Lu2Ti2CBi2 (I4/mmm, no. 139) was studied in ML-DFT-r2SCAN, where its states at Fermi level equals 0.50 per eV per atom.
Within ML-DFT-r2SCAN, PdPtAg6 (P4/mmm, no. 123) is found to have a states at Fermi level of 0.28 per eV per atom.
Within ML-DFT-r2SCAN, Mn3AlSiNiC2 (Cmc2_1, no. 36) is found to have a states at Fermi level of 0.31 per eV per atom.
Within ML-DFT-r2SCAN, KCaMg17 (R3m) is found to have a states at Fermi level of 0.45 per eV per atom.